Output of a DFT surrogate:

* rhombohedral CaNiAg3Sn5Pd2 (R3m): ML-r²SCAN shear modulus 23.6 GPa
* tetragonal MgCd8TeS8 (I4/mcm): ML-r²SCAN shear modulus 29.8 GPa
* rhombohedral YPt4GaAl2 (R-3m): ML-r²SCAN shear modulus 52 GPa
* Ca3TiMo4N4 (P-42m): ML-r²SCAN shear modulus 72 GPa
* monoclinic Sr3NiC4 (C2/m): ML-r2SCAN+rVV10 shear modulus 24.1 GPa
* Gd(NH3)Cl3 (P-1): ML-r2SCAN+rVV10 shear modulus 9.3 GPa
* Na2Sm2ScAuSe6 (C2): ML-r2SCAN+rVV10 shear modulus 25.0 GPa
* tetragonal Ba24LaZr2MoMg32 (P4/mmm): ML-r²SCAN shear modulus 12.4 GPa
* monoclinic Ta10C6As5 (P2/m): ML-r²SCAN shear modulus 118 GPa
* hexagonal HfTa5O6 (P-62m): ML-r²SCAN shear modulus 145 GPa
* orthorhombic Ni6Si3N (Pmc21): ML-r²SCAN shear modulus 75 GPa
* orthorhombic zinc tin antimonide (I212121): ML-r2SCAN+rVV10 shear modulus 26.9 GPa